Learned estimates of DFT results for materials that may not exist

[ML-r2SCAN] BeZnGe2As4 [I-4], (100) surface, from the bulk band edges: ionization potential (IP) = 5.02 eV
[an ML model of a learned potential] amorphous Si31Mg25Al23Y21 oxide: density (d) = 3.31 g/cm³
[ML-r2SCAN] amorphous Ta53Hf47 oxide (remark: a learned potential made the glass): low-frequency dielectric constant = 18.4
[ML-r2SCAN+D3] non-crystalline GaGeTeSe (atomic ratio Ga:Ge:Te:Se = 17:26:34:23) (remark: a learned potential made the glass): formation energy per atom = -0.18 eV atom⁻¹
[ML-HSE06] 4M-yttrium fluoroselenide, Br(Se) center (remark: further charges may be stable): (+/0) charge transition level above the VBM = 3.04 eV
[ML-r2SCAN+rVV10 with HSE06 band edges] MoSi2(001) deposited on hexagonal ZnS(0001)A [4H polytype] (remark: this method failed a lab check): E_c − E_F at the interface = 1.70 eV
[ML-r2SCAN+rVV10] non-crystalline Ta11.6Ga9.6Ge8.9Hf3O67 (remark: a learned potential made the glass): mass per unit volume = 6.12 g/cm³
[ML-r2SCAN] SrTa3Ge4NO15 [C2/m, No. 12]: α_V/3 at room temperature = 3.4 ppm/°C
[ML-r2SCAN+rVV10 with HSE06 band edges] ZnGa2Se4(100) on top of SrCaSi(100): valence band step from SrCaSi to ZnGa2Se4 = -1.60 eV
[ML-r2SCAN] a-FeWSi (atomic ratio Fe:W:Si = 61:14:25) (remark: a learned potential made the glass): formation energy per atom = 0.01 eV atom⁻¹
[ML-r2SCAN+rVV10] R-3m Bi(0001) on Cmc21 ZrGeTe4(010) (remark: this method failed a lab check): work of interfacial separation = 0.28 J m-2
[ML-r2SCAN+rVV10 with HSE06 band edges] F-43m BeS(110) on Fd-3m Ge(100), fit 2: valence band step from Ge to BeS = -2.58 eV
[ML-r2SCAN with HSE06 band edges] InGaAs2(001) with a VGe2 overlayer (remark: this method failed a lab check): E_c − E_F at the interface = -0.07 eV
[ML-r2SCAN] Yb2MnP2C2 [Cmmm, No. 65]: modulus of rigidity (G) = 61 GPa
[ML-r2SCAN] intermetallic Mg3In15NiRh11 [I4/mmm, No. 139], neutral Vac(Ni) center, Ni-rich: formation energy = 0.32 eV
[ML-r2SCAN+rVV10] AsPt2(331) slab [Fd-3m, No. 227]: work function = 5.04 eV
[ML-r2SCAN] Ag3InHfO5 (silver indium hafnium oxide) [P31m, No. 157]: ε_elec from r2SCAN = 5.37
[ML-r2SCAN] intermetallic Sc4Ag3Y3(001) slab [P4/mmm, No. 123]: work function = 3.30 eV
[ML-r2SCAN+rVV10] non-crystalline P23Ba9.8O67.2 (remark: a learned potential made the glass): Young modulus = 39.7 GPa
[ML-r2SCAN] Tl3AsS3(11-20) slab [R3m, No. 160]: surface energy γ = 0.21 J m-2
[ML-r2SCAN+rVV10] Tl3Bi2AsTe6(112) slab [C2/m, No. 12], from the bulk band edges: ionization potential (IP) = 4.69 eV
[ML-r2SCAN] AcZrO2N [Pna2_1, No. 33]: direction-averaged phonon thermal conductivity of the isotopically pure crystal at room temperature from the Boltzmann transport equation with r2SCAN = 3.7 W/m-K
[ML-r2SCAN] Cs2SrP2O6 [R-3m, No. 166]: optical permittivity ε_opt = 2.80
[ML-PBEsol] intermetallic Hf4Zr4Sc4Fe3 [P-3m1, No. 164]: bulk modulus B_0 = 97 GPa